A fitted model's guesses for known or invented materials

| Crystal | Symmetry | Functional | Predicted band gap Eg [eV] |
|---|---|---|---|
| Zr₈Ga₂IrRh | Pba2 | ML-DFT-r2SCAN | 0.00 |
| MgCoPd₆ | P4/mmm | ML-DFT-r2SCAN | 0.00 |